Surrogate-model predictions

We ran ML-predicted r2SCAN+rVV10 on P63/mmc Ta2GaC(0001) on I-4 Cu2ZnSnS4(100) (remark: this method failed a lab check: work of separation) and found that its work of separation is 3.1 J/m².
When a film of orthorhombic Cr₃C₂(101) on body-centered cubic Mo(110) is calculated with ML-predicted r2SCAN+rVV10, the work of separation is 5.5 J/m².
When I4/mmm VNi3(101) on Im-3m Na(110) is calculated with ML-predicted r2SCAN+rVV10, the work of separation is 1.7 J/m².
We ran ML-predicted r2SCAN+rVV10 on a film of orthorhombic NiGe(101) on orthorhombic AlInN₂(110) [wurtzite (10-10)] (remark: this method failed a lab check: work of separation) and found that its work of separation is 1.9 J/m².
When a film of MoSi2-type OsAl₂(001) on rhombohedral Bi₂GeTe₄(0001) is calculated with ML-predicted r2SCAN+rVV10, the work of separation is 0.9 J/m².
We ran ML-predicted r2SCAN+rVV10 on a film of hexagonal TiB₂(101̄1) on hexagonal YSi₂(101̄0) and found that its work of separation is 2.4 J/m².
We ran ML-predicted r2SCAN+rVV10 on a film of tetragonal CoSn₂(110) on cubic YP(100) and found that its work of separation is 1.1 J/m².
When a film of monoclinic CoGe(001) on monoclinic Al₂O₃(100) is calculated with ML-predicted r2SCAN+rVV10 (remark: this method failed a lab check: work of separation), the work of separation is 1 J/m².
When a film of rutile-type RuO₂(100) on pyrite-type PdSb₂(110) is calculated with ML-predicted r2SCAN+rVV10, the work of separation is 1.7 J/m².
We ran ML-predicted r2SCAN+rVV10 on a film of face-centered cubic Pb(111) on tetragonal TiSb₂(101) and found that its work of separation is 1 J/m².
When a film of ε-Cu₁₅Si₄(110) on cubic BeS(110) is calculated with ML-predicted r2SCAN+rVV10 (remark: this method failed a lab check: work of separation), the work of separation is 1.1 J/m².
When a film of cubic KBr(100) on rhombohedral KErTe₂(101̄4) is calculated with ML-predicted r2SCAN+rVV10, the work of separation is 0.5 J/m².
We ran ML-predicted r2SCAN+rVV10 on a film of rhombohedral CaMgC₂O₆(101̄4) on ferroelectric orthorhombic HfO₂(100) and found that its work of separation is 1 J/m².
We ran ML-predicted r2SCAN+rVV10 on a film of cubic LaTe(100) on B1 LiF(100) (remark: this method failed a lab check: work of separation) and found that its work of separation is 0.3 J/m².
When a film of cubic NbRuSb(110) on cubic SnF₃(111) is calculated with ML-predicted r2SCAN+rVV10, the work of separation is 1.2 J/m².
We ran ML-predicted r2SCAN+rVV10 on a film of orthorhombic VB(001) on TiSi₂(001) (Fddd) and found that its work of separation is 4.8 J/m².
We ran ML-predicted r2SCAN+rVV10 on Fd-3m Fe3O4(100) on Pbcn FeAl3Si2(001) and found that its work of separation is 2.4 J/m².
When Ta₂O₅(100) (B-type pentoxide type) covered by Os(0001) is calculated with ML-predicted r2SCAN+rVV10 (remark: this method failed a lab check: a work of adhesion's change between two substrates), the work of separation is 1.3 J/m².
When a film of CsCl-type HoMg(100) on cubic TaN(100) is calculated with ML-predicted r2SCAN+rVV10, the work of separation is 2.5 J/m².
When Cmce CoGe2(201) on R-3m KLaTe2(11-20) is calculated with ML-predicted r2SCAN+rVV10 (remark: this method failed a lab check: work of separation), the work of separation is 0.8 J/m².
We ran ML-predicted r2SCAN+rVV10 on a film of monoclinic Ni₃Sn₄(100) on oP₁₀-CrB₄(101) and found that its work of separation is 2.7 J/m².
We ran ML-predicted r2SCAN+rVV10 on a film of orthorhombic ScGe₂(001) on trigonal Ta₂C(011̄1) and found that its work of separation is 2.7 J/m².
When Si-terminated CoSi(111) (FeSi type) covered by Li(110) is calculated with ML-predicted r2SCAN+rVV10 (remark: this method has passed no lab check, and failed one on pairs that react), the work of separation is 2.6 J/m².
We ran ML-predicted r2SCAN+rVV10 on I41md NbP(001) on Pm-3m NdCd(110) and found that its work of separation is 3 J/m².
We ran ML-predicted r2SCAN+rVV10 on P4/mmm MnIr(110) on I41/amd YSi2(001) and found that its work of separation is 3.9 J/m².
When Pm-3m MgPd(100) on P-4m2 InGaSb2(100) [zincblende (110)] is calculated with ML-predicted r2SCAN+rVV10 (remark: this method failed a lab check: work of separation), the work of separation is 2.2 J/m².
When a film of hexagonal Ta₂GaC(0001) on orthorhombic HfSi₂(010) is calculated with ML-predicted r2SCAN+rVV10, the work of separation is 5.1 J/m².
When a film of tetragonal Ba₃In₂O₆(001) on trigonal CaMg₂N₂(0001) is calculated with ML-predicted r2SCAN+rVV10, the work of separation is 1 J/m².
When a film of tetragonal Ni₃P(110) on hexagonal Y₅Ge₃(101̄0) is calculated with ML-predicted r2SCAN+rVV10, the work of separation is 2.9 J/m².
We ran ML-predicted r2SCAN+rVV10 on P63/mcm Nb5N6(10-10) on P6/mmm ThNi2(10-11) and found that its work of separation is 3.4 J/m².
When a film of anti-ThCr2Si2-type Gd₂BiO₂(001) on cubic BaZrO₃(100) is calculated with ML-predicted r2SCAN+rVV10 (remark: this method failed a lab check: work of separation), the work of separation is 2 J/m².
When a film of cubic GaP(110) on orthorhombic GdScO₃(110) is calculated with ML-predicted r2SCAN+rVV10, the work of separation is 1 J/m².